Estimates only: a machine-learned model predicted what each named method would give, and no value below is a calculation or measurement. Some random noise has been added.

Going by estimated HSE06, the total complex binding energy (summed formation energies of the neutral constituents minus that of the neutral cluster) for a vacancy decorated with three P and one In on adjacent substitutional sites in Ge (Fd-3m) should be 5.00 eV.
With estimated HSE06, the pair dissociation energy (energy needed to split the neutral pair into isolated neutral defects) for a single C interstitial and the vanadium-on-Si substitution side by side in SiGe, ordered as zinc blende (the real alloy is random) is about 2.6 eV.
For the Re_Ge substitutional defect and Ga occupying one Si site side by side in SiGe, estimated HSE06 gives the association energy (energy released on pairing, with all species neutral) as 0.1 eV.
For the H_i defect attached to a monovacancy with two In substituted in its first shell in germanium, the estimated HSE06 trap binding energy (last interstitial only, all species neutral, positive if trapped) is 1.8 eV.
If you need the binding energy (drop in energy from two distant neutral defects to one neutral pair) for the nearest-neighbour pair of S on the Ge sublattice and the Ru interstitial in germanium, estimated HSE06 gives 1.63 eV.
Estimated HSE06 predicts the pair binding energy (energy of the isolated neutral defects minus that of the neutral pair) for SiGe, ordered as zinc blende (the real alloy is random) containing interstitial S and the Cu-on-Ge substitution as nearest neighbours to be 1.22 eV.
Property: total binding energy (neutral cluster relative to all its separate neutral parts, positive if bound); system: the dopant-decorated vacancy PC2V in Ge (Fd-3m); estimated HSE06 value: 1.6 eV.
Property: total binding energy (neutral cluster relative to all its separate neutral parts, positive if bound); system: the vacancy-dopant cluster Al3SV in Si; estimated HSE06 value: 6.7 eV.
Estimated HSE06 predicts the neutral complex binding energy for a pair of adjacent defects in silicon comprising Cl occupying one Si site and an extra Cr atom between lattice sites to be 1.8 eV.
Checked the estimated HSE06 neutral-state binding energy for a single Hf atom replacing Si and a single F atom replacing Si on neighbouring sites in SiGe, ordered as zinc blende (the real alloy is random) and got 1.5 eV.
Question: For an interstitial F atom directly beside one vanadium atom in place of a host Si atom in Si (Fd-3m), what is the neutral-state binding energy in estimated HSE06? Answer: 2.29 eV.
Turning to a defect pair in germanium with substitutional P next to In substituting for Ge, the estimated HSE06 neutral-pair binding energy (positive when the pair is more stable than its separate neutral parts) amounts to 1.6 eV.
Evaluating the binding energy (cost of moving the two defects far apart, all species neutral) for an extra Au atom between lattice sites immediately neighbouring one B atom in place of a host Si atom in SiGe, ordered as zinc blende (the real alloy is random) with estimated HSE06 gives 0.4 eV.
The value we adopt for the estimated HSE06 complex binding energy (sum of the two neutral formation energies minus that of the neutral pair) of substitutional Pd next to the Ga_Si substitutional defect in silicon is about 0.2 eV.
For the neutral binding energy (referenced to the two isolated neutral defects, positive if pairing is favoured) for the first-neighbour pair formed by Fe on the Si sublattice and Mn at an interstitial site in SiGe, the estimated HSE06 value is 2.28 eV.
In this work, the pair binding energy (energy of the isolated neutral defects minus that of the neutral pair) for Ga at a site normally held by Si and substitutional Au in adjacent positions in the silicon lattice at the estimated HSE06 level is 0.47 eV.
For a single Ba atom replacing Ge and the Zr-on-Si substitution side by side in SiGe, ordered as zinc blende (the real alloy is random), estimated HSE06 gives the pair binding energy (energy of the isolated neutral defects minus that of the neutral pair) as about 2.84 eV.
With the estimated HSE06 functional, the overall binding energy for a vacancy whose nearest neighbours include two S and one As in silicon (remark: all defects neutral) works out to 7.33 eV.
